ML estimates for materials that may not exist (not simulated directly):

[ML-r2SCAN+rVV10] a-B84C16 (mass density 1.972 g cm⁻³) (remark: a learned potential made the glass; the potential biases the coordination): mean coordination = 5
[ML-r2SCAN+rVV10] Ca64Ge36 metallic glass (mass density 1.947 g cm⁻³) (remark: a learned potential made the glass; the potential biases the coordination): mean coordination = 7
[ML-r2SCAN+rVV10] a-Mg35In28Ge23Te14 (remark: a learned potential made the glass): mean coordination = 6
[ML-r2SCAN] Fe46Co38Zr16 metallic glass (remark: a learned potential made the glass): mean coordination = 13
[ML-r2SCAN+rVV10] amorphous Ge16As21Se63 (remark: a learned potential made the glass): mean coordination = 3
[ML-r2SCAN] amorphous Zr82B9Si9 (remark: a learned potential made the glass): mean coordination = 12
[ML-r2SCAN] a-Mo61Si13Te26 (remark: a learned potential made the glass): mean coordination = 9
[ML-r2SCAN+rVV10] a-Si15As3Sb8Se74 (remark: a learned potential made the glass): mean coordination = 2
[ML-r2SCAN+rVV10] a-Si21C71H8 (at.%, mass density 2.434 g cm⁻³) (remark: a learned potential made the glass; the potential biases the coordination): mean coordination = 3
[ML-r2SCAN+rVV10] a-Ge62Sb17Te21 (remark: a learned potential made the glass): mean coordination = 3
[ML-r2SCAN+rVV10] amorphous C43Si37N20 at 2.234 g/cm³ (remark: a learned potential made the glass; the potential biases the coordination): mean coordination = 3
[ML-r2SCAN+rVV10] amorphous Ge28Se60Te12 (remark: a learned potential made the glass): mean coordination = 3
[ML-r2SCAN+rVV10] amorphous Ge21Te41Ag38 (remark: a learned potential made the glass): mean coordination = 5
[ML-r2SCAN] amorphous Ta72Ni17Nb11 (remark: a learned potential made the glass): mean coordination = 13
[ML-r2SCAN+rVV10] amorphous Ge45Sb28Te27 (remark: a learned potential made the glass): mean coordination = 3
[ML-r2SCAN+rVV10] a-Ge14As43Sb21Se22 (remark: a learned potential made the glass): mean coordination = 3
[ML-r2SCAN+rVV10] amorphous Te74H26 at 2.291 g/cm³ (remark: a learned potential made the glass; the potential biases the coordination): mean coordination = 3
[ML-r2SCAN] amorphous Ni53Ta47 (remark: a learned potential made the glass): mean coordination = 12
[ML-r2SCAN+rVV10] amorphous Ga35Te65 (remark: a learned potential made the glass): mean coordination = 3
[ML-r2SCAN] Zr71Ta29 metallic glass (remark: a learned potential made the glass): mean coordination = 12
[ML-r2SCAN+rVV10] a-W46N25H29 (mass density 2.004 g cm⁻³) (remark: a learned potential made the glass; the potential biases the coordination): mean coordination = 5
[ML-r2SCAN] Fe68Co16P16 metallic glass (remark: a learned potential made the glass): mean coordination = 12
[ML-r2SCAN+rVV10] a-Y19Te43Se38 (remark: a learned potential made the glass): mean coordination = 3
[ML-r2SCAN+rVV10] a-Ge14Te15S71 (remark: a learned potential made the glass): mean coordination = 2
[ML-r2SCAN] Fe72Nb11Si12B5 metallic glass (remark: a learned potential made the glass): mean coordination = 12
[ML-r2SCAN] Zr84Cu16 metallic glass (remark: a learned potential made the glass): mean coordination = 12
[ML-r2SCAN+rVV10] a-Ge6Si77P4H13 (mass density 1.474 g cm⁻³) (remark: a learned potential made the glass; the potential biases the coordination): mean coordination = 4
[ML-r2SCAN+rVV10] a-Si13C61H26 (at.%, mass density 1.948 g cm⁻³) (remark: a learned potential made the glass; the potential biases the coordination): mean coordination = 3
[ML-r2SCAN+rVV10] a-Ga5Ge39Te24Se32 (remark: a learned potential made the glass): mean coordination = 3
[ML-r2SCAN] Co79Nb15P6 metallic glass (remark: a learned potential made the glass): mean coordination = 12
[ML-r2SCAN+rVV10] a-Ga16Sb20Se64 (remark: a learned potential made the glass): mean coordination = 3
[ML-r2SCAN+rVV10] a-Ga20Si19Sb49Te12 (remark: a learned potential made the glass): mean coordination = 4